These calculated values have been blurred a little, so none is exact

α-quartz SiO2, Ge_Si substitution next to S replacing an O atom | approximate HSE06 (remark: Ge_Si–S_O(+3) may not be converged; the host may rearrange around Ge_Si–S_O(+3)) | +3/+1 thermodynamic level below the CBM 7.59 eV
polar orthorhombic HfO2, first-neighbour pair formed by one Zr atom in place of a host Hf atom and the F_O substitutional defect | approximate HSE06 | neutral binding energy 0.14 eV